| crystal | functional | intergranular segregation free energy [eV] |
|---|---|---|
| Tc in W at 750 K | ML-DFT (r2SCAN) | -0.6 |